PdCe2S4 in Fdd2 by ML-r²SCAN -> CBM effective mass 29 m0
amorphous Nb52Te24Hf24 oxide by ML-r2SCAN+rVV10 (remark: a learned potential made the glass) -> modulus of elasticity in tension 75 GPa